Rough figures, taken from calculations and perturbed at random

1. zinc-blende SiGe (space group F-43m), B on Si's site next to a vacancy of Si, an ordered alloy: approximate HSE06 (remark: B_Si–v_Si can rearrange into a lower defect) transition level above valence band (0/-1) 0.32 eV
2. 3C-SiC, C-vacancy-assisted migration of C-site N, q = +2, unpaired electrons: 1: approximate HSE06 migration barrier (in all three dimensions) 4.15 eV